Estimates, from a fitted model

# ML-estimated total thermal conductivity [W/(m K)]; ML-estimated bulk modulus K [gigapascals]; ML-estimated Debye temperature [K]; ML-estimated highest phonon frequency [cm⁻¹]
Mg$_{3}$SSe$_{2}$: 3.3, 66, 400, 295
Li$_{2}$ZrSO$_{6}$: 3.1, 90, 570, 1122
Ca-Mg-Al compound CaMg$_{2}$Al$_{2}$: 47, 47, 400, 316
BaIn2GeS6 (R3): 0.8, 38, 240, 409
zinc mercury selenide (Zn$_{2}$HgSe$_{3}$): 1.3, 60, 210, 232
Na2SiS3 (C2/m): 1.6, 27, 280, 589
Te$_{0.26}$S$_{0.74}$: 1.6, 14, 170, 399
ScSeBr: 3.6, 26, 210, 287
calcium beryllium antimonide (CaBe$_{2}$Sb$_{2}$): 7.3, 57, 320, 452
Fe2Mn2O7: 7.2, 190, 590, 714
Ta2PtSe6: 5.3, 47, 190, 267
tantalum nickel sulfide (Ta$_{3}$NiS$_{6}$): 3.5, 100, 300, 415
SrCd5 (P6/mmm): 32, 44, 210, 156
potassium silver telluride (KAg$_{9}$Te$_{5}$) (No. 167): 0.22, 44, 140, 176
chromium copper lead oxide (CrCuPb$_{2}$O$_{7}$): 1.8, 58, 250, 911
cobalt silver ruthenium sulfide (Co$_{2}$AgRu$_{2}$S$_{6}$): 2.4, 100, 300, 402
SiC$_{0.95}$Ni$_{0.05}$: 74, 200, 990, 883
CuCo0.4Sn1.6S4: 1.1, 67, 290, 357
lithium yttrium lutetium fluoride (LiY$_{0.54}$Lu$_{0.46}$F$_{4}$): 4.2, 80, 390, 487
SiZnAsP (No. 122): 12, 90, 390, 472
rubidium tantalum oxide (Rb$_{3}$Ta$_{5}$O$_{14}$): 2.1, 120, 350, 945
Ga$_{4}$Si$_{3}$Ni: 33, 90, 380, 349
Sr$_{2}$CaSbP: 1.3, 38, 260, 236
AgInTe1.9Se0.1: 1.1, 36, 160, 180